These calculated values have been blurred a little, so none is exact.

Within the approximate r2SCAN+rVV10 with HSE06 band edges approximation, the conduction band lineup (ThSe2 measured from CdZnTe2) for ThSe2(100) [Pnma]/CdZnTe2(001) [P-4m2] [zincblende (100)] takes the value about -2.07 eV.
The conduction band lineup (PbCl2 measured from Bi2Te3) obtained with approximate r2SCAN+rVV10 with HSE06 band edges for PbCl2(001) [Pnma]/Bi2Te3(0001) [R-3m] is about 2.49 eV.
We report the approximate r2SCAN+rVV10 with HSE06 band edges conduction band lineup (Bi2Te2S measured from Ca2ZnN2) for Bi2Te2S(0001) [R-3m]/Ca2ZnN2(001) [I4/mmm] as about -2.29 eV.
With the approximate r2SCAN+rVV10 with HSE06 band edges functional, the conduction band lineup (GaSb measured from SnO) for GaSb(100) [F-43m]/SnO(001) [P4/nmm] works out to 0.60 eV.
The conduction band lineup (PbSe measured from Ag2ZnSiS4) obtained with approximate r2SCAN+rVV10 with HSE06 band edges for Fm-3m PbSe(111) on Pc Ag2ZnSiS4(010) is about -0.8 eV.
Question: For AgYTe2(001) [P-421m]/GeO2(10-11) [P3121], what is the conduction band lineup (AgYTe2 measured from GeO2) in approximate r2SCAN+rVV10 with HSE06 band edges? Answer: about 0.01 eV.
Modelling Ga3PO7(11-20) [R3m]/CdTe(110) [F-43m] with approximate r2SCAN+rVV10 with HSE06 band edges, one finds that the conduction band lineup (Ga3PO7 measured from CdTe) is about 1.85 eV.
In the case of Pnnm InS(010) on Cmcm TlI(010), the conduction band lineup (InS measured from TlI) from approximate r2SCAN+rVV10 with HSE06 band edges is 0.0 eV.
System: Ge2ON2(110) [Cmc21]/La2O3(01-11) [P-3m1]; functional: approximate r2SCAN+rVV10 with HSE06 band edges; conduction band lineup (Ge2ON2 measured from La2O3): -0.6 eV.
System: Pn-3m SiC2N4(110) on Fm-3m CsH(100); functional: approximate r2SCAN+rVV10 with HSE06 band edges; conduction band lineup (SiC2N4 measured from CsH): 0.25 eV.
Using approximate r2SCAN+rVV10 with HSE06 band edges, we find that the conduction band lineup (ZrO2 measured from HfZrO4) for ZrO2(001) [P42/nmc]/HfZrO4(001) [P-1] [baddeleyite (001)] is -0.06 eV.
The value we adopt for the approximate r2SCAN+rVV10 with HSE06 band edges conduction band lineup (CaZnF4 measured from CuSbS2) of CaZnF4(101) [I41/a]/CuSbS2(001) [Pnma] is about 1.8 eV.
The approximate r2SCAN+rVV10 with HSE06 band edges functional places the conduction band lineup (Bi2O2S measured from PbTiO3) for Bi2O2S(011) [Pnnm]/PbTiO3(100) [P4mm] at about -1.4 eV.
Within approximate r2SCAN+rVV10 with HSE06 band edges, the conduction band lineup (GdAlO3 measured from Lu2WO6) for GdAlO3(100) [Pnma]/Lu2WO6(001) [P2/c] (remark: 4f levels left out) comes to 1.80 eV.
